# Estimates from a network trained on simulations for materials that may not exist

According to ML-r²SCAN, rhombohedral Ca1 Mg9 Zr2 [R-3c] has an incompressibility of 45.7 GPa.
According to ML-r²SCAN, triclinic Ir2 Ni1 Pt2 [P-1] has an ωp of 4.27 eV.